ML-r²SCAN with HSE06 band edges predicts that Ru/GaN(000-1) (remark: this method failed a lab check) has a Φ<sub>Bn</sub> of 1.31 eV.
ML-r2SCAN gives Zr<sub>6</sub>Zn<sub>6</sub>Co<sub>2</sub>NiMo<sub>3</sub> (No. 1) a K<sub>0</sub> of 141 GPa.
ML-HSE06 predicts that Na<sub>3</sub>GdSc<sub>2</sub>Te<sub>2</sub>I<sub>20</sub> (No. 8) has an optical permittivity ε<sub>opt</sub> of 4.82.
an ML model of a dielectric-dependent hybrid + SOC predicts that the Ba<sub>0.5</sub>Pb<sub>0.5</sub>HfO<sub>3</sub>/Ba<sub>0.5</sub>Sr<sub>0.5</sub>TiO<sub>3</sub> interface on a (001) Ba<sub>0.5</sub>Pb<sub>0.5</sub>GeO<sub>3</sub> substrate (remark: this method failed a lab check) has a valence-band offset (first layer minus the second layer) of 0.40 eV.